Values estimated by a neural network.

| Formula | Space group | System | Method | Remark | Result |
|---|---|---|---|---|---|
| Zn₆MoAsP₄ | #12 | - | ML-DFT-r2SCAN | - | 13 component of the elastic stiffness tensor in Voigt notation 47 GPa |
| MgCaO₂ | #26 | 300 K | ML-DFT-r2SCAN | - | Λ_median of heat-carrying phonons 18.8 nm |
| U2HgP4 | Cmm2 | - | ML-r2SCAN+rVV10 | - | abs((N_↑ − N_↓)/(N_↑ + N_↓)) at EF 1.3 % |
| Cu(AsF₆)F | #14 | - | ML-r2SCAN+rVV10 shifted to the HSE06 gap | - | birefringence at 589 nm 0.038 |
| HgRuBr₆ | #42 | - | ML-r2SCAN+rVV10 shifted to the HSE06 gap | - | E_onset (direct absorption, α = 1/μm) 1.53 eV |
| Y₃Pd₃Ga | #14 | - | ML-DFT-r2SCAN | - | L* 78.2 |
| Ca3EuGa3Si | Pm | - | ML-DFT-r2SCAN | - | lowest plasmon energy 12.5 eV |
| InAlTeO6 | P42nm | - | ML-r2SCAN+U shifted to the HSE06 gap | - | E_onset (direct absorption, α = 1/μm) 4.11 eV |
| non-crystalline P₀.₅₅W₀.₂₂B₀.₁₃Al₀.₁ | - | - | ML-DFT-r2SCAN | a learned potential made the glass | average distance between bonded atoms 2.443 Å |
| AgNdTe₂ | #164 | - | ML-r2SCAN shifted to the HSE06 gap with spin–orbit coupling | - | real part of the refractive index for E ∥ c at 589 nm 4.20 |
| Bi₄O₄AtCl₃ | #99 | - | ML-r2SCAN with spin–orbit coupling | - | CB spin splitting 27.6 meV |
| LiTlHgSe₂ | #12 | - | ML-r2SCAN+rVV10 | - | atomization energy per atom with SOC 2.47 eV per atom |
| LaCo₃Ge | #63 | - | ML-DFT-r2SCAN | - | interband contribution to ε2 at 1.5 eV 27.9 |
| CoBr₂ | #205 | - | ML-PBE0, of the electrons alone, at long wavelengths | - | birefringence Δn 0.024 |
| RbY(GeO₃)₂ | #148 | - | ML-r2SCAN shifted to the HSE06 gap | - | refractive index at 589 nm (E ⊥ c) 1.74 |
| InCrBO5 | C2/c | - | ML-DFT-HSE06 | - | predicted minimum direct band gap 1.68 eV |